Estimates from a network trained on simulations for possibly hypothetical materials

Within ML-r²SCAN, triclinic Li3CoSb4O12 (P1, No. 1) is found to have a total (electronic + ionic) dielectric constant of 13.3.

Within ML-r²SCAN, BeSc2HfO6 (R3) is found to have a total (electronic + ionic) dielectric constant of 19.0.

monoclinic Re4Ni3W2O15 (C2/m, No. 12) was studied in ML-r²SCAN+rVV10 and HSE06, where its total (electronic + ionic) dielectric constant equals 14.0.

tetragonal Cu2CdSiTe4 (I-42m, No. 121) was studied in ML-HSE06, where its total (electronic + ionic) dielectric constant equals 11.0.

tetragonal Rb6Tl3VW3O16 (I-42m, No. 121) was studied in ML-r²SCANh, where its total (electronic + ionic) dielectric constant equals 11.3.

Within ML-r²SCAN, orthorhombic CoFe2Te3 (Imm2, No. 44) is found to have a total (electronic + ionic) dielectric constant of 13.1.

orthorhombic Y2Be3N4 (Fmmm, No. 69) was studied in ML-r²SCAN, where its total (electronic + ionic) dielectric constant equals 20.8.

Within ML-r²SCAN, triclinic Ti2FePtSb2 (P1, No. 1) is found to have a total (electronic + ionic) dielectric constant of 31.4.

triclinic Co2P3O10 (P-1, No. 2) was studied in ML-r²SCAN+U and HSE06, where its total (electronic + ionic) dielectric constant equals 7.4.

triclinic SrPbMn(PO4)2 (P-1, No. 2) was studied in ML-PBEsol+U, where its total (electronic + ionic) dielectric constant equals 13.6.

monoclinic Mg4TiNi2O8 (Pm, No. 6) was studied in ML-r²SCAN, where its total (electronic + ionic) dielectric constant equals 15.7.

Zn2Sn2Sb3P (C2) was studied in ML-r²SCAN and r²SCAN+rVV10, where its total (electronic + ionic) dielectric constant equals 17.7.

Within ML-r²SCAN, rhombohedral K6TaNbCl16 (R-3, No. 148) is found to have a total (electronic + ionic) dielectric constant of 8.3.

monoclinic Y8ReSe3O20 (P2_1/c, No. 14) was studied in ML-r²SCAN+U and HSE06, where its total (electronic + ionic) dielectric constant equals 14.7.

triclinic Gd3Sc5O12 (P1, No. 1) was studied in ML-r²SCAN and HSE06, where its total (electronic + ionic) dielectric constant equals 17.0.

Within ML-r²SCAN, cubic Eu2O3 (Ia-3, No. 206) is found to have a total (electronic + ionic) dielectric constant of 14.2.

Within ML-r²SCANh, monoclinic NaLi3V4O12 (C2, No. 5) is found to have a total (electronic + ionic) dielectric constant of 8.3.

Within ML-r²SCAN+U, triclinic Ca2CuTeO6 (P-1, No. 2) is found to have a total (electronic + ionic) dielectric constant of 13.4.

monoclinic BaBi2SnS6 (C2/c, No. 15) was studied in ML-r²SCAN, where its total (electronic + ionic) dielectric constant equals 29.8.

triclinic RbYb3Fe5O15 (P-1, No. 2) was studied in ML-PBE0, where its total (electronic + ionic) dielectric constant equals 18.8.

Within ML-r²SCAN, cubic Ba2I2N4O17 (Pa-3, No. 205) is found to have a total (electronic + ionic) dielectric constant of 8.9.

triclinic YSc2VCr2O9 (P-1, No. 2) was studied in ML-r²SCAN+U and HSE06, where its total (electronic + ionic) dielectric constant equals 18.6.

Within ML-PBEsol+U, LaDyMg25Al4O34 (P-42m) is found to have a total (electronic + ionic) dielectric constant of 12.6.

monoclinic YIn3N4 (Cm, No. 8) was studied in ML-r²SCANh, where its total (electronic + ionic) dielectric constant equals 11.7.

Ba2Pa3Al8SbO24 (I4/m) was studied in ML-r²SCAN, where its total (electronic + ionic) dielectric constant equals 15.2.

monoclinic CsCaPO4 (P2_1/m, No. 11) was studied in ML-r²SCAN and r²SCAN+rVV10, where its total (electronic + ionic) dielectric constant equals 7.4.

tetragonal FeMoO4Cl (P4/nmm, No. 129) was studied in ML-r²SCAN+U and HSE06, where its total (electronic + ionic) dielectric constant equals 9.9.

Within ML-r²SCAN+U and HSE06, rhombohedral CdCrF6 (R-3, No. 148) is found to have a total (electronic + ionic) dielectric constant of 6.8.

Within ML-r²SCAN, BiHgO3 (R3) is found to have a total (electronic + ionic) dielectric constant of 27.3.

orthorhombic ZrV2O4 (Cmmm, No. 65) was studied in ML-r²SCAN+U and HSE06, where its total (electronic + ionic) dielectric constant equals 11.9.

CaBiVO5 (P-1) was studied in ML-r²SCAN, where its total (electronic + ionic) dielectric constant equals 15.2.

Within ML-r²SCAN and r²SCAN+rVV10, orthorhombic H20Pb5C20S12O18 (P2_12_12_1, No. 19) is found to have a total (electronic + ionic) dielectric constant of 10.7.